* K2Li2SSe (space group P4mm): ML-r2SCAN+rVV10 hole mass 1.4 m_e
* Cu2Fe2O5 (space group P42/m): ML-r2SCAN and PBEsol+U static dielectric constant 18
* Y2C/ZnTe (001) stack: ML-r2SCAN with HSE06 band edges (remark: this method failed a lab check) electron barrier 0.6 eV
* Cr6SbSe5 (space group P-62m): ML-HSE06 estimated band gap 0.0 eV
* BiCsMoSe5 (space group P3): ML-r2SCAN electronic permittivity 8.0
* MoO6Pd2Sc (space group R3): ML-r2SCAN+U bulk modulus 176 GPa
* Mg4NiRu3Y4Zn4 (space group F-43m): ML-r2SCAN plasma frequency 2.6 eV
* Cu (110)/1L arsenene junction: ML-r2SCAN+rVV10 with HSE06 band edges (remark: this method failed a lab check) electron barrier 0.6 eV
* Au2Ga on AlGaN2(000-1): ML-r2SCAN with HSE06 band edges (remark: this method failed a lab check) electron barrier 2.2 eV
* Au3MnSn4 (space group Cmm2): ML-r2SCAN plasma frequency 4.3 eV
* TlGaO2 (space group I-42d), neutral O vacancy, O-rich: ML-r2SCAN formation energy 4.0 eV
* amorphous Si0.54Y0.46Ox: ML-HSE06 (remark: a learned potential made the glass) estimated gap with tail states 5.7 eV